Approximate values from a learned model for possibly hypothetical materials (not simulated directly)

When the lithium cadmium fluoride Li4CdF6 (space group Cc, #9) is calculated with ML-r2SCAN shifted to the HSE06 gap, the predicted onset energy in excess of the band gap Eg is 0.339 eV. When the lanthanum scandium arsenide LaSc4As5 (space group C2/m, #12) is calculated with ML-r2SCAN+rVV10, the elastic modulus c33 is 147 GPa. When intermetallic CaSr3Mg2 (space group P4/mmm, #123) is calculated with ML-DFT (r2SCAN), the minimum unscreened plasma energy over polarizations is 3.43 eV. We ran ML-r2SCAN+U on spinel Co2MgO4 (300 K) and found that its lattice thermal conductivity (kL) is 69 W/m·K. When the sodium barium osmium oxide NaBa2OsO6 (space group Fm-3m, #225) is calculated with ML-DFT (r2SCAN), the ε2 at 1.25 eV excluding the intraband (Drude) term is 0.235. We ran ML-r2SCAN+rVV10 on a Cd (0001)/rock salt-structured BaO (110) stack (remark: this method failed a lab check) and found that its equilibrium contact angle is 7 deg. We ran ML-r2SCAN+rVV10 on the strontium vanadium gallium nitride Sr6V8Ga5N4 (space group P63mc, #186) and found that its absorption cross section per unit volume of a small sphere in water from 700 to 1350 nm is 5.16 μm²/μm³. We ran ML-r2SCAN+rVV10 on ZnAl4MgSe3S3 (space group P63mc, #186) and found that its predicted direct-gap volume deformation potential aV is 1.50 eV. We ran ML-DFT (r2SCAN) on intermetallic TiMo3Mn4 (space group Pmmm, #47) and found that its g(EF) is 0.663 per eV per atom. When TiMoO3S (space group P-6m2) is calculated with ML-r2SCAN+rVV10, the conduction-band effective mass parallel to the ab plane is 1.21 m₀. When intermetallic Cu3Cd2 (space group P63/mmc, #194) is calculated with ML-DFT (r2SCAN), the √⟨v_F²⟩ is 9.5 ×10⁵ m/s. We ran ML-DFT (r2SCAN) on intermetallic Zn2IrCu (space group Cmmm, #65) and found that its calculated density is 12.0 g cm⁻³. When W3Ir2Ni3Cu2Hf4 (space group Ima2, #46) is calculated with ML-DFT (r2SCAN), the √⟨v_F²⟩ is 2.54 ×10⁵ m/s. When Y2Pd4AlSi3 (space group P-4m2) is calculated with ML-DFT (r2SCAN), the average imaginary part of the interband relative permittivity (800–2500 nm) is 29.6. We ran ML-DFT (r2SCAN) on intermetallic Fe3Cr8 (space group C2/m, #12) and found that its calculated density is 7.11 g cm⁻³. When KLuC2O6 (space group C2/c, #15) is calculated with ML-DFT (r2SCAN), the Fröhlich α (electrons) is 4.5. When CrSbTe (space group P213, #198) is calculated with ML-DFT (r2SCAN), the θCW is 518 K. We ran ML-r2SCAN+U+rVV10 and HSE06 on the cesium tungsten bromide CsWBr3 (space group P63/mmc, #194) and found that its ionic permittivity is 2.37. When intermetallic Ti4Ni3Ir (space group P4/mmm, #123) is calculated with ML-DFT (r2SCAN), the smallest intraband plasma frequency is 3.14 eV. When YSi3As5 (space group P212121, #19) is calculated with ML-DFT (r2SCAN), the (k_t²)_max is 0.63 %. When intermetallic Mn9CuNi2 (space group Cm, #8) is calculated with ML-DFT (r2SCAN), the ε2 at 1.5 eV excluding the intraband (Drude) term is 28.1. When intermetallic Al5Ir2Bi (space group I4/mcm, #140) is calculated with ML-DFT (r2SCAN), the ε2 at 3 eV excluding the intraband (Drude) term is 15.5. We ran ML-r2SCAN+U and HSE06 on the zinc scandium zirconium selenide ZnSc2ZrSe6 (space group P1, #1) and found that its magnitude of the piezoelectric charge constant under hydrostatic pressure is 4.32 pC/N.